crystal  theory  remark  electron barrier [eV]
CuS2/GaAs(001) Schottky junction  ML-r2SCAN with HSE06 band edges  this method failed a lab check  0.7
PdCoO2 on β-Ga2O3(100)  ML-r2SCAN with HSE06 band edges  this method failed a lab check  2.1
Co2Si/Si(001) Schottky junction, with interfacial P  ML-r2SCAN with HSE06 band edges  this method failed a lab check  0.5
Nb3Ir/GaAs(110) Schottky junction  ML-r2SCAN with HSE06 band edges  this method failed a lab check  0.5